According to ML-r2SCAN+U and HSE06, RuCrO₃ (R3̄) has a birefringence magnitude of 0.065.
At the ML-r²SCAN level, MgZn₅ (P6/mmm) shows a real part of the dielectric function at 633 nm of -16.1.
According to ML-r2SCAN+U, CaNi(AsO₄)₂ (P6̄2m) has a universal anisotropy index A^U of 1.30.
At the ML-r²SCAN level, Mn₅NiIr₄ (P4/mmm) (remark: probably metallic, and in good metals electrons carry most of the heat) shows a minimum lattice thermal conductivity κ_min of 1.07 W/(m K).